# Neural-network predictions for known or invented materials

Crystal	Symmetry	Functional	ρλ along the worst axis [×10⁻¹⁶ Ω m²]
LaPd4Au6	I-42m	ML-r2SCAN meta-GGA	23
Sr$_{2}$Mn$_{4}$Zn$_{3}$Ga	P-4m2	ML-r2SCAN meta-GGA	63
MgAg$_{3}$Te$_{3}$	R-3	ML-r²SCAN+rVV10	37
CaPt$_{3}$Si	P4mm	ML-r2SCAN meta-GGA	23
Cu$_{2}$In$_{8}$Si	C2/m	ML-r2SCAN meta-GGA	16
La$_{2}$CuAu	Pmc2$_{1}$	ML-r2SCAN meta-GGA	37
SrAu$_{4}$Bi$_{5}$	P4/mmm	ML-r2SCAN meta-GGA	35
Sr$_{3}$Gd$_{3}$Nb$_{2}$Ga$_{18}$Au$_{2}$	P-3m1	ML-r2SCAN meta-GGA	56